Machine-learning estimates for real and hypothetical materials.

1. Hf4ZnP (I422, #97): ML-r²SCAN real part of the dielectric function at 633 nm 2
2. CaPd2Si2 (I4/mmm, #139): ML-r²SCAN real part of the dielectric function at 633 nm -9
3. MgPt7As2 (I4/mmm, #139): ML-r²SCAN real part of the dielectric function at 633 nm -5
4. Ag4Ge4Sb3AsPd4 (F-43m, #216): ML-r²SCAN real part of the dielectric function at 633 nm -6
5. MgNbAu2Ti2 (P-3m1, #164): ML-r²SCAN real part of the dielectric function at 633 nm -2
6. Ta5Zr4Fe (P6_3/mcm, #193): ML-r²SCAN real part of the dielectric function at 633 nm -4
7. Ag2Ni2Ge (Immm, #71): ML-r²SCAN real part of the dielectric function at 633 nm -5
8. Ca2La2In14Si3Sn (P1): ML-r²SCAN real part of the dielectric function at 633 nm -15
9. Ti2FeNiIr2Al2 (P-4m2, #115): ML-r²SCAN real part of the dielectric function at 633 nm 9
10. SrTaLu (Imma, #74): ML-r²SCAN real part of the dielectric function at 633 nm -2
11. Ti3Pt2Al3 (P-62m, #189): ML-r²SCAN real part of the dielectric function at 633 nm -4
12. Co6GaGe (I4/mmm, #139): ML-r²SCAN real part of the dielectric function at 633 nm -6